{"compound": "PtCoO2 on AlGaAs2(110)", "method": "ML-r2SCAN", "γ_int [J m-2]": -2.88}
{"compound": "BeH₄KLi", "space_group": "Pnma", "method": "ML-r2SCAN", "ε_elec from r2SCAN": 2.75}
{"compound": "Ga₁₉N₅", "space_group": "Pnma", "system": "(101) surface plane", "method": "ML-r2SCAN", "surface energy σ [J m-2]": 0.69}
{"compound": "C₃Hf₄Ta₂V", "space_group": "P-3m1", "system": "(0001) surface plane", "method": "ML-PBEsol", "work function φ [eV]": 4.53}
{"compound": "amorphous germanium titanium oxide (Ti/(Ge+Ti) = 0.18)", "method": "ML-r2SCAN+rVV10", "remark": "a learned potential made the glass", "dens. [g/cm^3]": 3.60}
{"compound": "a-Ti₀.₆₄Sr₀.₂₃P₀.₁₃Ox", "method": "ML-r2SCAN+rVV10", "remark": "a learned potential made the glass", "formation energy per atom [eV atom⁻¹]": -3.25}
{"compound": "CaCr₂O₄", "space_group": "I4₁/a", "system": "neutral vacancy on the chromium sublattice (V_Cr), under chromium-rich conditions", "method": "ML-r2SCAN", "E_form [eV]": 5.89}
{"compound": "a-Al₀.₆Mg₀.₃₅Ta₀.₀₅Ox", "method": "ML-r2SCAN+rVV10", "remark": "a learned potential made the glass", "formation energy per atom [eV atom⁻¹]": -3.14}